Estimated by a model fitted to DFT

Calculations on LaMg3(110) deposited on thorium(100) with estimated r²SCAN+rVV10 yield a work of separation of 1.78 J/m².
Calculations on the cobalt(0001)–rhombohedral MoB2-type molybdenum diboride (10−14) interface with estimated r²SCAN+rVV10 (remark: this method has passed no lab check, and failed one on pairs that react) yield a work of separation of 3.96 J/m².